Surrogate-model predictions

According to estimated HSE06, a nearest-neighbor pair of a Na atom at an interstitial site and a P_Si substitution in alpha-quartz SiO2 (remark: shallow levels aren't counted) has a (0/-2) level measured from the valence band maximum of 7.5 eV.

At the surrogate HSE06 level, B on Ga's site next to Si on O's site in β-Ga2O3 shows a fixed-charge binding energy (q = 0) of 1.12 eV.

According to ML-estimated HSE06, the +1 state of Au_i in fluorite CaF2 has a long-range migration barrier of 1.35 eV.

At the ML-HSE06 level, a vacant Si site with the C_i defect as its nearest neighbour in diamond cubic Si in Fd-3m shows a charge-neutral pair binding energy of 3.23 eV.

At the ML-predicted HSE06 level, an Al_In substitution paired with interstitial carbon in bixbyite In2O3 shows a defect-pair binding energy for Al_In(0) + C_i(+2) → Al_In–C_i(+2) of 0.93 eV.

According to estimated HSE06, a missing carbon atom paired with a copper interstitial in 4H-SiC has a binding energy, neutral complex from neutral partners of 2.97 eV.

At the ML-predicted r2SCAN level, interstitial Sn in charge state 0 in MgO in Fm-3m (rock-salt) shows a migration barrier of 0.62 eV.

At the estimated HSE06 level, the Nb_Hf-Fe_i complex in baddeleyite-type HfO2 shows an association energy for Nb_Hf(+1) + Fe_i(0) → Nb_Hf–Fe_i(+1) of 0.32 eV.

At the surrogate HSE06 level, the W-on-Sn substitution next to C occupying one O site in tetragonal rutile SnO2 (remark: shallow levels aren't counted) shows a transition level for +4/+2 relative to the VBM of 1.42 eV.

According to surrogate HSE06, a vacant Si site as a nearest neighbour of Fe on the Si sublattice in β-Si3N4 has a neutral complex dissociation energy of 0.97 eV.

According to estimated HSE06, substitutional As on the Ga sublattice paired with O at a N site in wurtzite GaN has a pair binding energy for a Fermi level at mid-gap of -0.94 eV.

According to ML-estimated HSE06, In substituting for Ti with Cr at an interstitial site as its nearest neighbour in tetragonal SrTiO3 has a binding energy (positive if they attract) (In_Ti(-1) + Cr_i(0) → In_Ti–Cr_i(-1)) of 0.04 eV.

According to ML-HSE06, As substituting for P paired with the P vacancy in zinc-blende GaP has a charge-conserving binding energy for As_P(0) + v_P(-3) → As_P–v_P(-3) of 0.33 eV.

At the surrogate HSE06 level, Fe at a site normally held by In and a single W atom replacing In on neighbouring sites in CuAu-type InGaAs2 (an ordered alloy) shows a fixed-charge binding energy for Fe_In(0) + W_In(+2) → Fe_In–W_In(+2) of 0.44 eV.

According to ML-predicted HSE06, N substituting for O next to S replacing an O atom in Hf0.5Zr0.5O2 in hafnia's polar orthorhombic form, with Hf and Zr in alternate (001) planes (remark: shallow levels aren't counted) has a ε(+5/+3) − E_V of 1.38 eV.

At the estimated HSE06 level, a complex of the Sn-on-Al substitution and the K_i defect at nearest-neighbour separation in wurtzite AlN shows a binding energy of the pair in charge state -1 of 1.2 eV.